Estimated by a model fitted to DFT

1. CuAu(110) [P4/mmm]/NaCl(110) [Fm-3m] stack: ML-estimated r2SCAN+rVV10 (remark: this method failed a lab check: work of separation) ideal work of separation 0.56 J/m^2
2. Pd(111) [Fm-3m]/Mo₅Ge₃(110) [I4/mcm] stack: ML-estimated r2SCAN+rVV10 ideal work of separation 4.44 J/m^2